Estimated by a model fitted to DFT

Calculations on a vacancy of Hf next to a vacancy of Hf in monoclinic HfO2 (P21/c) with ML-estimated HSE06 yield a fixed-charge binding energy for v_Hf(-1) + v_Hf(-1) → v_Hf–v_Hf(-2) of 1.62 eV.